{"compound": "a-Nb2O5-Bi2O3 (44 mol% Bi2O3, balance Nb2O5)", "method": "ML-DFT (r2SCAN)", "remark": "a learned potential made the glass", "static dielectric constant": 28.4}
{"compound": "a-Si0.54Y0.37B0.09OxNy (N/(N+O) = 0.27)", "method": "ML-DFT (r2SCAN)", "remark": "a learned potential made the glass", "static dielectric constant": 10.6}
{"compound": "a-SiO2-Al2O3-K2O-SrO (25.7 mol% Al2O3, 13.2 mol% K2O and 6.9 mol% SrO, balance SiO2)", "method": "ML-DFT (r2SCAN)", "remark": "a learned potential made the glass", "static dielectric constant": 6.23}
{"compound": "a-Ba0.36Sr0.32Y0.22Si0.1OxNy (N/(N+O) = 0.56)", "method": "ML-DFT (r2SCAN)", "remark": "a learned potential made the glass", "static dielectric constant": 18.2}
{"compound": "a-Si0.39N0.61 (2.558 g/cc)", "method": "ML-DFT (r2SCAN)", "remark": "a learned potential made the glass", "static dielectric constant": 7.29}
{"compound": "amorphous B41Si38Zr21 oxide", "method": "ML-DFT (r2SCAN)", "remark": "a learned potential made the glass", "static dielectric constant": 6.04}
{"compound": "a-B2O3-CaO-SiO2-Al2O3 (29.7 mol% SiO2, 29.1 mol% B2O3 and 6.1 mol% Al2O3, balance CaO)", "method": "ML-DFT (r2SCAN)", "remark": "a learned potential made the glass", "static dielectric constant": 6.60}
{"compound": "a-S4Se53Si43", "method": "ML-DFT (r2SCAN)", "remark": "a learned potential made the glass", "static dielectric constant": 6.83}
{"compound": "a-ZnO-Ga2O3-La2O3-SnO2 (23 mol% SnO2, 18.2 mol% Ga2O3 and 16.9 mol% La2O3, balance ZnO)", "method": "ML-DFT (r2SCAN)", "remark": "a learned potential made the glass", "static dielectric constant": 16.3}
{"compound": "amorphous Ti76Ga24 oxide", "method": "ML-DFT (r2SCAN)", "remark": "a learned potential made the glass", "static dielectric constant": 25.1}
{"compound": "a-P2O5-Ta2O5-Bi2O3 (36 mol% Ta2O5 and 7 mol% Bi2O3, balance P2O5)", "method": "ML-DFT (r2SCAN)", "remark": "a learned potential made the glass", "static dielectric constant": 10.6}
{"compound": "a-C28H14Hf51Mg7 (1.909 g/cc)", "method": "ML-DFT (r2SCAN)", "remark": "a learned potential made the glass", "static dielectric constant": 15.5}
{"compound": "a-La2O3-ZrO2 (43.8 mol% ZrO2, balance La2O3)", "method": "ML-DFT (r2SCAN)", "remark": "a learned potential made the glass", "static dielectric constant": 25.9}
{"compound": "a-Ta0.77Al0.12Si0.11O2.325", "method": "ML-DFT (r2SCAN)", "remark": "a learned potential made the glass", "static dielectric constant": 14.2}
{"compound": "amorphous Si56Cu26Ta18 oxide", "method": "ML-DFT (r2SCAN)", "remark": "a learned potential made the glass", "static dielectric constant": 6.91}
{"compound": "a-MgO-SiO2 (47 mol% SiO2, balance MgO)", "method": "ML-DFT (r2SCAN)", "remark": "a learned potential made the glass", "static dielectric constant": 7.24}
{"compound": "a-Ga35Ge20S45", "method": "ML-DFT (r2SCAN)", "remark": "a learned potential made the glass", "static dielectric constant": 14.2}
{"compound": "a-HfO2-MgO-SiO2 (24 mol% MgO and 11 mol% SiO2, balance HfO2)", "method": "ML-DFT (r2SCAN)", "remark": "a learned potential made the glass", "static dielectric constant": 15.5}
{"compound": "a-Hf0.73Al0.21Zr0.06OxNy (N/(N+O) = 0.26)", "method": "ML-DFT (r2SCAN)", "remark": "a learned potential made the glass", "static dielectric constant": 20.2}
{"compound": "a-B2O3-Al2O3-SiO2 (35.7 mol% B2O3 and 23 mol% Al2O3, balance SiO2)", "method": "ML-DFT (r2SCAN)", "remark": "a learned potential made the glass", "static dielectric constant": 4.47}
{"compound": "amorphous C37Si21P27Mg15 at 2.934 g/cm³", "method": "ML-DFT (r2SCAN)", "remark": "a learned potential made the glass", "static dielectric constant": 13.7}
{"compound": "a-HfO2-Nb2O5-La2O3-Ta2O5 (28.1 mol% Nb2O5, 6.8 mol% La2O3 and 2.1 mol% Ta2O5, balance HfO2)", "method": "ML-DFT (r2SCAN)", "remark": "a learned potential made the glass", "static dielectric constant": 20.6}
{"compound": "a-Ge17S51Sb32", "method": "ML-DFT (r2SCAN)", "remark": "a learned potential made the glass", "static dielectric constant": 17.1}
{"compound": "amorphous Ta71Ni29 oxide", "method": "ML-DFT (r2SCAN)", "remark": "a learned potential made the glass", "static dielectric constant": 17.7}
{"compound": "a-As37S48Te15", "method": "ML-DFT (r2SCAN)", "remark": "a learned potential made the glass", "static dielectric constant": 12.1}
{"compound": "a-Al2O3-La2O3-SiO2-TiO2 (23.9 mol% Al2O3, 21 mol% La2O3 and 15.9 mol% TiO2, balance SiO2)", "method": "ML-DFT (r2SCAN)", "remark": "a learned potential made the glass", "static dielectric constant": 12.7}
{"compound": "a-Si0.51Al0.41B0.08OxNy (N/(N+O) = 0.84)", "method": "ML-DFT (r2SCAN)", "remark": "a learned potential made the glass", "static dielectric constant": 9.0}
{"compound": "a-Sn0.59Si0.23Te0.18O2", "method": "ML-DFT (r2SCAN)", "remark": "a learned potential made the glass", "static dielectric constant": 12.0}
{"compound": "a-Al2O3-Li2O-B2O3 (23 mol% Li2O and 17 mol% B2O3, balance Al2O3)", "method": "ML-DFT (r2SCAN)", "remark": "a learned potential made the glass", "static dielectric constant": 7.30}
{"compound": "amorphous Al48Se38W14", "method": "ML-DFT (r2SCAN)", "remark": "a learned potential made the glass", "static dielectric constant": 12.0}
{"compound": "a-Nb0.63Al0.25Y0.12OxNy (N/(N+O) = 0.07)", "method": "ML-DFT (r2SCAN)", "remark": "a learned potential made the glass", "static dielectric constant": 19.7}
{"compound": "a-P0.85Ta0.15O2.5", "method": "ML-DFT (r2SCAN)", "remark": "a learned potential made the glass", "static dielectric constant": 6.91}